# Values estimated by a neural network for possibly hypothetical materials (not calculations)

crystal, functional, remark, n-type Schottky barrier [eV]
monolayer ZrSe3 on Al(100), ML-r²SCAN+rVV10 with HSE06 band edges, this method failed a lab check, 0.28
monolayer GeSe on Sb(0001), ML-r²SCAN+rVV10 with HSE06 band edges, this method failed a lab check, 1.05